# Properties predicted by machine learning for materials that may not exist (not simulated directly)

ZnAlON [Pca21] (temperature: 300 K) was studied in ML-r2SCAN meta-GGA, where its kL (no isotope scattering) equals 28.6 W/m·K. SnIrO4 [Pnna] was studied in ML-r2SCAN, without spin-orbit coupling, over all directions, where its electron effective mass equals 2.66 m0. Within ML-r2SCAN and r2SCAN+rVV10, KInPPbSe5 [P-1] is found to have an ε_inf of 6.63. the a-Sm0.9Ge0.1O1.55/ML WSe2 heterojunction was studied in ML-r2SCAN with hybrid band edges (remark: a learned potential made the glass; this method failed a lab check; 4f levels left out), where its conduction-edge offset (Sm0.9Ge0.1O1.55 relative to WSe2) equals 2.48 eV.